At the ML-r²SCAN+rVV10 level, 47.4HfO2-37ZrO2-15.6Y2O3 glass (mol%) (remark: a learned potential made the glass) shows a formation energy of -3.77 eV per atom.
According to ML-r²SCAN+rVV10 with HSE06 band edges, Cu(111) on a ZrO2(001) (baddeleyite structure) substrate has an electron Schottky barrier of 1.27 eV.